# Values estimated by a neural network for possibly hypothetical materials

Formula; Symmetry; Theory; Elastic stiffness C66 [GPa]
spodiosite-type Ca2(PO4)Cl; -; ML-r²SCAN; 41.2
barium magnesium bismuth silicide (BaMg2BiSi); I4mm; ML-r²SCAN; 29.8
Ca2CuPt3Si4; P-4m2; ML-r²SCAN; 28.0
lanthanum manganese carbide (LaMnC); P-1; ML-r²SCAN; 32.4
calcium rhodium arsenide (Ca3Rh7As2); Cmmm; ML-r²SCAN; 47.4
NbCoRuNi intermetallic; Pmmm; ML-r²SCAN; 160.4
Ac2MnZn8Ir6Rh; P21; ML-r²SCAN; 52.4
Al4SiSb2Se; I-42m; ML-r2SCAN+rVV10; 43.7
Mg6Ti4Cu3Ni8 intermetallic; I4/mmm; ML-r²SCAN; 58.7
potassium silver selenide (K2Ag4Se3); C2/m; ML-r²SCAN; 12.9
Ti2Bi8W intermetallic; C2/m; ML-r²SCAN; 21.5
SnCuVO4(OH); Pnma; ML-r²SCAN; 49.0